Machine-learned estimates follow: all values approximate what the named method would give, and none is a calculation or measurement. Some random noise has been added.

The work of separation for an overlayer of Sb(0001) on LaPO4(010) with H impurities at 5.4e14 cm⁻² at the buried interface (remark: this method failed a lab check: a work of adhesion's change between two substrates), according to estimated r²SCAN+rVV10, is about 0.37 J m⁻².
Property: minimum segregation energy (interface minus semiconductor interior, at the most favourable site); system: a substitutional Mg atom at the interface of Si(111) with an overlayer of LaGe (remark: an idealized interface); estimated r2SCAN value: -2.5 eV.
Method: estimated HSE06; property: binding energy Eb (energy cost of separating the pair) for neutral pair from neutral constituents; structure: a complex of Li on the Ti site and the Cr interstitial in rutile titanium(IV) oxide; value: about 5.6 eV.
The stepwise interstitial binding energy for an extra Cu atom between lattice sites trapped by the B3V complex in Ge (germanium) (remark: all defects neutral), according to estimated HSE06, is 3.0 eV.
Estimated HSE06 predicts the binding energy Eb (neutral defects, energy cost of separating the pair) for the (O_S–Br_S) defect complex in 2H-WS2 (P63/mmc, no. 194) to be 0.5 eV.
Density functional theory with estimated HSE06 puts the pair binding strength (energy by which the neutral pair lies below its separate neutral constituents) for As occupying one S site adjacent to a single Si atom replacing S in 1L-MoS2 at 0.8 eV.
